Neural-network predictions for real and hypothetical materials:

At the ML-r2SCAN with HSE06 band edges level, cobalt incorporated on the uranium sublattice in potassium uranate (I4/mmm) (at the chemical potential limit most favorable to the defect) (remark: further charges may be stable) shows an E_f(q = +1, E_F = E_VBM) of 2.18 eV.